Machine-learning estimates, not calculations

ML-r²SCAN+rVV10 predicts that a film of TaAs2(20-1) [C2/m] on PrBr3(10-10) [P63/m] (remark: this method failed a lab check: work of separation) has a work of separation W_sep of 0.3 J/m2. ML-r²SCAN+rVV10 gives a film of Ag(001) on Mn5Si3-type Ti5Si3(10−10) (remark: this method has passed no lab check, and failed one on pairs that react) a work of separation W_sep of 2.5 J/m2. ML-r²SCAN+rVV10 predicts that P63/mmc NiAs(10-10) on P42/mnm RuIn3(101) (remark: this method failed a lab check: work of separation) has a work of separation W_sep of 1.9 J/m2. ML-r²SCAN+rVV10 gives a film of ThRh3(110) [Pm-3m] on Ti3AlC(111) [Pm-3m] a work of separation W_sep of 5.1 J/m2. ML-r²SCAN+rVV10 predicts that a film of Ag3Sn(100) [Pmmn] on Ta5B6(010) [Cmmm] has a work of separation W_sep of 2.6 J/m2. ML-r²SCAN+rVV10 predicts that P4/mbm Nb3B2(111) on P4/mbm Nb3Si2(100) has a work of separation W_sep of 4.5 J/m2. ML-r²SCAN+rVV10 predicts that a film of HfC(100) [Fm-3m] on Co2B(101) [I4/mcm] has a work of separation W_sep of 3.5 J/m2. ML-r²SCAN+rVV10 predicts that a film of MnBi(10-10) [P63/mmc] on PdGe(011) [Pnma] has a work of separation W_sep of 1.6 J/m2. ML-r²SCAN+rVV10 predicts that a film of Cu(100) [Fm-3m] on InNbO4(110) [P2/c] (remark: this method failed a lab check: work of separation) has a work of separation W_sep of 1.4 J/m2. ML-r²SCAN+rVV10 predicts that a film of W(100) [Pm-3n] on Nb5Se4(100) [I4/m] has a work of separation W_sep of 2.1 J/m2. ML-r²SCAN+rVV10 gives a film of Ca3PN(110) [Pm-3m] on AgInTe2(110) [I-42d] a work of separation W_sep of 1.2 J/m2. ML-r²SCAN+rVV10 predicts that a film of Cr3C2(001) [Pnma] on CoAsS(100) [Pca21] (remark: this method failed a lab check: work of separation) has a work of separation W_sep of 3.1 J/m2. ML-r²SCAN+rVV10 gives a film of SiTe2(0001) [P-3m1] on MgCu2(110) [Fd-3m] a work of separation W_sep of 1.7 J/m2. ML-r²SCAN+rVV10 gives P-6m2 MoC(10-10) on R-3m Bi2Se3(0001) (remark: this method failed a lab check: work of separation) a work of separation W_sep of 0.5 J/m2. ML-r²SCAN+rVV10 predicts that a film of Ba3SnO(100) [Pm-3m] on Ir2Si(100) [Pnma] has a work of separation W_sep of 2.6 J/m2. ML-r²SCAN+rVV10 predicts that P4/mmm Ba2Nb5O9(001) on Fm-3m Ir(100) has a work of separation W_sep of 2.7 J/m2. ML-r²SCAN+rVV10 gives P6/mmm YSi2(11-20) on P6422 TaSi2(10-11) a work of separation W_sep of 2.2 J/m2. ML-r²SCAN+rVV10 gives a film of ZrSi2(001) [Cmcm] on PaIr3(100) [Pm-3m] a work of separation W_sep of 4.8 J/m2. ML-r²SCAN+rVV10 gives a film of Ni2Ge(001) [Pnma] on Hf(10-10) [P63/mmc] a work of separation W_sep of 4.6 J/m2. ML-r²SCAN+rVV10 gives a film of Ge2As2Te5(0001) [P-3m1] on SiO2(100) [P41212] a work of separation W_sep of 0.8 J/m2. ML-r²SCAN+rVV10 gives a film of SrZrO3(110) [Pm-3m] on ZnSe(110) [F-43m] a work of separation W_sep of 1.1 J/m2. ML-r²SCAN+rVV10 gives R-3 Mo3Te4(10-11) on R-3c TeO3(01-12) (remark: this method failed a lab check: work of separation) a work of separation W_sep of 1.3 J/m2. ML-r²SCAN+rVV10 predicts that a film of CaAg(001) [Cmcm] on SrN2O6(110) [Pa-3] (remark: this method failed a lab check: work of separation) has a work of separation W_sep of 1.8 J/m2. ML-r²SCAN+rVV10 gives a film of Cu(100) [Fm-3m] on CaGa2As2(10-14) [R-3m] (remark: this method failed a lab check: work of separation) a work of separation W_sep of 1.6 J/m2.